triclinic Cu3Hf6O18Tl2 (space group P-1) | ML-HSE06 hybrid DFT | estimated bandgap energy: 2.9 eV
Cu (111)/La-terminated La2SiO5 (010) interface | ML-r²SCAN+rVV10 (remark: this method failed a lab check) | work of interfacial separation per unit area: 0.9 J m⁻²
S8H4F3Ta (space group P21/c), F vacancy | ML-HSE06 hybrid DFT (remark: further charges may be stable) | (0/-1) acceptor level above the valence band: 2.4 eV
LaOs2/InAlAs2 (110) contact | ML-r2SCAN meta-GGA | energy per unit interface area: -0.9 J m⁻²
GaSb0.8125As0.1875–AlSb0.875As0.125 heterointerface, (001) orientation, at the in-plane lattice constant of GaAs | ML-HSE06 with spin–orbit coupling (remark: this method failed a lab check) | valence band offset (first layer relative to the second layer): 0.4 eV
non-crystalline Ga38Te62 | ML-r²SCAN+D3 (remark: a learned potential made the glass) | estimated Eg (without band tails): 1.3 eV
tetragonal Ba9Bi6O23Ta(101) surface (space group P4/mmm) | ML-r2SCAN meta-GGA | work function φ: 3.4 eV
triclinic Cu2F3FeO12P3Ra3 (space group P-1) | ML-r²SCAN+U+rVV10 | shear modulus G: 32 GPa
orthorhombic BBaO4Sc (space group Pnma), Ba–Sc antisite pair, charge: 0 | ML-r2SCAN meta-GGA | energy required to interchange two atoms on nearby lattice sites: 2.7 eV
Sn (101) on top of PtTe (0001) | ML-r²SCAN+rVV10 (remark: this method failed a lab check) | interface separation energy: 0.7 J m⁻²
non-crystalline Ge29Si7Sb3S50Se11 | ML-r²SCAN+D3 (remark: a learned potential made the glass) | estimated Eg (without band tails): 2.1 eV
triclinic Bi4O19Sr7 (space group P-1) | ML-r²SCAN and HSE06 | εs: 16
non-crystalline 63SnO2–28.8In2O3–5.5Ga2O3–2.7Al2O3 (mol%) | ML-r²SCAN+rVV10 (remark: a learned potential made the glass) | formation energy per atom (E_form): -1.8 eV atom⁻¹
orthorhombic CrF48Mo7 (space group Immm) | ML-HSE06+D3 | estimated bandgap energy: 3.8 eV
orthorhombic CdCu2Se2SiTe2 (space group Fmm2), copper-site magnesium | ML-r²SCAN+rVV10 with HSE06 band edges (remark: further charges may be stable) | (+1/0) donor level above the valence band: 1.2 eV
tetragonal Dy5Zn3(211) surface (space group I4/mcm) | ML-r2SCAN meta-GGA | E_surf: 1.2 J m⁻²
tetragonal CaCu2Se4Sn (space group I-4) | ML-r2SCAN meta-GGA | estimated bandgap energy: 0.4 eV
Heusler NbRu2Sn | ML-DFT (PBEsol) | shear modulus G: 74 GPa
face-centered cubic Al, Zr in dilute solid solution | ML-r2SCAN meta-GGA | heat of solution with respect to the pure elemental solute: -1.3 eV
tetragonal O3PbTi(001) surface (space group P4mm) | ML-DFT (PBEsol) | E_surf: 0.8 J m⁻²
rhombohedral Ca8GdO24Sb4Sc3 (space group R3m) | ML-HSE06 hybrid DFT | estimated bandgap energy: 5.1 eV
triclinic GeHg2S4(001) surface (space group P-1) | ML-r²SCAN+rVV10 | IP: 6.2 eV
monoclinic Ca2K3O6Rh (space group C2/m) | ML-r2SCAN meta-GGA | isotropic average of the lattice thermal conductivity tensor at 300 K without isotopic disorder (phonon Boltzmann equation, r2SCAN meta-GGA): 5 W/mK
triclinic K2Li2S5W (space group P1), lithium vacancy defect | ML-r²SCAN with HSE06 band edges (remark: further charges may be stable) | (0/-1) acceptor level above the valence band: 0.8 eV